Rough figures, taken from calculations and perturbed at random.

System: the Y–vacancy complex (YZr–VO) in ZrHfO₄ (Pc, monoclinic, ordered alloy); functional: approximate HSE06; ε(+1/+2) − Ev: 0.50 eV.
Evaluating the ε(-1/0) − Ev for the Si–vacancy complex (SiGa–VP) in GaP (remark: Si_Ga–v_P can rearrange into a lower defect) with approximate r2SCAN gives about 1.26 eV.
With exchange and correlation described by approximate HSE06, the ε(0/+1) − Ev for the Fe interstitial (Feᵢ) in Si is 1.0 eV.
Within approximate r2SCAN, the ε(0/+1) − Ev for the N–Si complex (NO–SiAl) in rhombohedral AlLaO₃ comes to about 1.35 eV.
For Hf-site Mg (MgHf) in monoclinic HfO₂ (remark: the host may rearrange around Mg_Hf(+1)), we find the approximate HSE06 ε(0/+1) − Ev to be 0.76 eV.
With approximate HSE06, the ε(-1/0) − Ev for the La–Zn complex (LaAl–ZnAl) in alpha-Al₂O₃ is 1.8 eV.
The approximate r2SCAN number for the ε(-2/0) − Ev of Mg on B's site next to Mg on B's site in h-BN (P63/mmc) (remark: Mg_B–Mg_B can rearrange into a lower defect) is about 2.4 eV.
The approximate HSE06 result for the ε(-1/0) − Ev of the Al–Hf complex (AlSi–HfSi) in β-Si₃N₄ is 0.68 eV.
For the Ge–vacancy complex (GeY–VO) in cubic Y₂O₃ (Ia3̄, cubic), the ε(-1/+1) − Ev at the approximate r2SCAN level of theory is 3.8 eV.
